# Neural-network predictions for known or invented materials (not simulated directly)

crystal & symmetry & system & functional & surface energy [J/m²] \\
\hline
barium calcium oxide BaCaO2 & No. 152 & (10-12) surface plane & ML-DFT-r2SCAN & 0.85 \\